{"formula": "barium zirconium nitride BaZr4N6", "sg": "No. 65", "case": "(210) surface", "xc": "ML-r²SCAN", "E_surf [J/m2]": 1.16}
{"formula": "gadolinium vanadium oxide GdVO3", "sg": "No. 2", "xc": "ML-r2SCAN+U", "valence-band hole effective mass [m_0]": 8.0}
{"formula": "PbSn gate electrode on amorphous hafnium oxide, with 2 O/nm² at the interface", "xc": "ML-r²SCAN", "remark": "a learned potential made the glass; this method failed a lab check", "effective work function (EWF) [eV]": 4.60}
{"formula": "Pb in Ru at 550 K", "xc": "ML-r²SCAN", "grain boundary segregation free energy [eV]": -1.02}
{"formula": "rubidium titanium manganese selenide Rb6TiMn2Se9", "sg": "No. 160", "xc": "ML-r2SCAN+rVV10", "formation energy from the elements [eV atom⁻¹]": -1.16}
{"formula": "(SiO2)0.882(TeO2)0.092(P2O5)0.026 glass", "xc": "ML-r2SCAN+rVV10", "remark": "a learned potential made the glass", "formation energy E_f [eV atom⁻¹]": -2.77}
{"formula": "K3YSi2O7", "sg": "No. 193", "xc": "ML-HSE06", "estimated E_gap [eV]": 5.35}
{"formula": "magnesium rhodium telluride MgRhTe4", "sg": "No. 12", "case": "(100) surface", "xc": "ML-r2SCAN+rVV10", "E_surf [J/m2]": 0.35}
{"formula": "Ni9V2O12", "sg": "C2/m", "xc": "ML-r2SCAN+U", "remark": "without LO-TO splitting", "ω_max(Γ) [1/cm]": 616}
{"formula": "face-centered cubic Al", "case": "dilute La dopant", "xc": "ML-r²SCAN", "heat of solution with respect to the pure elemental solute [eV]": 0.45}
{"formula": "Mg-Pt compound Mg2Pt", "sg": "No. 227", "xc": "ML-r²SCAN", "remark": "without LO-TO splitting", "ω_max(Γ) [1/cm]": 321}
{"formula": "Ge", "sg": "R-3m", "case": "dilute Ti solute", "xc": "ML-r2SCAN+rVV10", "heat of solution with respect to the pure elemental solute [eV]": 0.75}